These calculated values have been blurred a little, so none is exact

formula, space group, system, method, remark, result
Si, -, carbon-carbon pair (C(Si)–C(Si)), approximate HSE06, -, pair binding energy (positive = bound) for C(Si) (q = 0) + C(Si) (q = 0) + 2 e⁻ -> (C(Si)–C(Si)) (q = -2) -0.92 eV
monoclinic HfO2, -, lanthanum-calcium pair (La(Hf)–Ca(Hf)), approximate HSE06, the host may rearrange around Ca_Hf–La_Hf(0); the host may rearrange around Ca_Hf–La_Hf(-1), acceptor level (−/0) above E_v 0.96 eV
4H-SiC, -, gallium-gallium pair (Ga(Si)–Ga(Si)), approximate HSE06, -, pair binding energy (positive = bound) for Ga(Si) (q = -1) + Ga(Si) (q = 0) -> (Ga(Si)–Ga(Si)) (q = -1) 0.32 eV
baddeleyite (ZrO2), -, scandium-carbon pair (Sc(Zr)–C(O)), approximate HSE06, C_O–Sc_Zr(+3) has rearranged away from the named sites, transition level (+/3+) above E_v 3.03 eV
θ-Al2O3, C2/m, Si on Al's site next to a vacancy of Al, approximate HSE06, the host may rearrange around Si_Al–v_Al(+2); the host may rearrange around v_Al(+1), pair binding energy (positive = bound) for Si(Al) (q = +1) + V(Al) (q = +1) -> (Si(Al)–V(Al)) (q = +2) -0.97 eV
HfZrO4, Pc, "tungsten-scandium pair (W(Hf)–Sc(Hf)), ordered alloy structure", approximate HSE06, some electrons of Sc_Hf–W_Hf(-4) may be the host's own; some electrons of Sc_Hf–W_Hf(-5) may be the host's own, transition level (5−/4−) above E_v 5.81 eV
quartz (SiO2), P3221, lithium-carbon pair (Li(i)–C(O)), approximate HSE06, -, pair binding energy (positive = bound) for neutral defects 4.28 eV
InGaZnO4, P2/m, "vacancy-zinc pair (V(In)–Zn(Ga)), ordered alloy structure", approximate HSE06, Zn_Ga–v_In(0) can rearrange into a lower defect; the host may rearrange around Zn_Ga–v_In(0); Zn_Ga–v_In can rearrange into a lower defect; the host may rearrange around v_In(0), pair binding energy (positive = bound) for neutral defects 1.13 eV